# A fitted model's guesses for real and hypothetical materials (not first-principles results)

Calculations on the Sb self-interstitial (Sb<sub>i</sub>) in CdSb<sub>3</sub>Te<sub>4</sub> (P-43m, #215) (at the allowed chemical potentials that minimize its formation energy) with ML-r²SCAN+rVV10 with HSE06 band edges (remark: further charges may be stable) yield a ΔE<sub>f</sub>(q = 0) with the Fermi energy at the VBM of 1.66 eV.

Calculations on Fe<sub>5</sub>PdTe<sub>8</sub> (F-43m, #216) with ML-r2SCAN meta-GGA yield a spin polarization of the current of 52 %.

With ML-HSE06 hybrid DFT, we obtain for Ag<sub>2</sub>SnSe<sub>3</sub> (Cc, #9) an α<sub>el</sub> of 27.6 Å³ per formula unit.

Calculations on Ti<sub>4</sub>Ni<sub>15</sub>Zn (P4/mmm, #123) with ML-r2SCAN meta-GGA yield a normalized volume derivative of the magnetic moment, (V/M)(dM/dV) of 1.90.

With ML-r2SCAN meta-GGA, we obtain for MgLi<sub>2</sub> (I4/mmm, #139) a longitudinal sound velocity of 5.99 km/s.

With ML-r2SCAN meta-GGA, we obtain for YCuZn<sub>2</sub> (P4/nmm, #129) an rms electron group velocity at E<sub>F</sub> of 5.86 ×10⁵ m/s.

With ML-r²SCAN+rVV10, we obtain for Ag(111) on MgB2(10−11) (aluminium diboride structure) (remark: this method failed a lab check) a work of adhesion W<sub>ad</sub> (at most 2γ_metal) of 2.02 J/m^2.

Calculations on CsHoO<sub>2</sub> (R-3m, #166) with ML-r²SCAN+rVV10 shifted to the HSE06 gap yield a RI at 589 nm of 1.96.

Calculations on Ge<sub>12</sub>Te<sub>7</sub>SeO<sub>4</sub> (P-3m1, #164) with ML-r²SCAN+rVV10 yield a ν of 0.227.

Calculations on Ti<sub>4</sub>Zn<sub>2</sub>Cu<sub>2</sub>Pt<sub>3</sub> (Fmmm, #69) with ML-r2SCAN meta-GGA yield an absorptive part of the interband relative permittivity at 1 eV of 40.8.

With ML-r2SCAN meta-GGA, we obtain for UCo<sub>6</sub>Sn<sub>6</sub> (P6/mmm, #191) a resistivity–mean free path product along the best axis of 21.0 ×10⁻¹⁶ Ω m².

With ML-r2SCAN meta-GGA, we obtain for Sc2Pd2GeSb (P-6m2) a ν of 0.332.